Estimates, from a fitted model

ML-estimated band-gap energy [eV]
Li2SiTeO6 | 5.12
Ba3HfS5 | 2.41
Sr2Y5AsW2O18 | 3.76
Y2Te3 | 1.15
K0.67Cs0.33GdCl4 | 5.77
Li4Ag2Pt3N12O24 | 2.27
GaAgGe3S8 | 2.80
LaZnO3 (Pnma) | 3.56